Machine-learning estimates for real and hypothetical materials (not calculations)

We ran ML-DFT-r2SCAN on ordered Al0.5Ga0.5 (Cmcm) and found that its cohesive energy of the solid is 3.09 eV atom⁻¹.
When V8BC7 (Fm-3m) is calculated with ML-DFT-r2SCAN, the cohesive energy of the solid is 6.65 eV atom⁻¹.
When Y4Ti5As10 (C2/m) is calculated with ML-DFT-r2SCAN, the cohesive energy of the solid is 4.89 eV atom⁻¹.
When Ge15H13Cl2N3O5 (P312) is calculated with ML-r2SCAN+rVV10, the cohesive energy of the solid is 3.72 eV atom⁻¹.